Machine-learning estimates, not calculations

When the Mg–S complex (Mg_{Si}–S_{C}) in 4H-SiC is calculated with ML-HSE06, the binding energy Eb for Mg_{Si}′ + S_{C}•• ⇌ (Mg_{Si}–S_{C})• (energy released on pairing) is 1.86 eV.
When the Mo–Nb complex (Mo_{Ga}–Nb_{Ga}) in beta-Ga2O3 is calculated with surrogate HSE06 (remark: shallow levels aren't counted), the charge-state transition level (+/2+) referenced to the VBM is 2.76 eV.
When the Sr–Zn complex (Sr_{In}–Zn_{In}) in CuAu-I ordered InGaAs2 (an ordered alloy) is calculated with ML-HSE06 (remark: shallow levels aren't counted), the charge-state transition level (−/0) under the CBM is 0.58 eV.
When the N–Be complex (N_{Si}–Be_{i}) in diamond cubic Si is calculated with ML-predicted HSE06, the binding energy Eb for neutral defects (energy released on pairing) is 1.74 eV.
When Co migration by the interstitial mechanism in LaAlO3 (R-3c) (rhombohedral, charge +1) is calculated with ML-predicted r²SCAN, the migration barrier is 2.23 eV.
We ran surrogate r²SCAN on Cr_{i} migration in zinc-blende BAs (charge state +1) and found that its migration barrier is 2.11 eV.
We ran ML-estimated HSE06 on the N–Sc complex (N_{O}–Sc_{Hf}) in monoclinic HfO2 (P2_1/c) (remark: shallow levels aren't counted) and found that its charge-state transition level (2+/3+) referenced to the VBM is 1.5 eV.
When Ta migration by the interstitial mechanism in Al2O3 (R-3c) (corundum, charge +3) is calculated with ML-estimated HSE06, the migration barrier is 3.43 eV.